Values estimated by a neural network for possibly hypothetical materials

C₃H₃MnKO₆ (P2₁3) | ML-r2SCAN+U+rVV10 and HSE06 | energy harvesting figure of merit in the optimum orientation: 0.57 GPa
AuAgF₆ (Cmm2), temperature: 300 K | ML-r²SCAN | 90% quantile of the κL-weighted phonon frequency distribution: 137 cm⁻¹
CaSnGe2O6 (Cmcm) | ML-r²SCAN | estimated Eg^SOC: 2.85 eV
FeMo₃B₇ (Cmcm) | ML-r²SCAN | imaginary part of the interband dielectric function at 2 eV: 27.2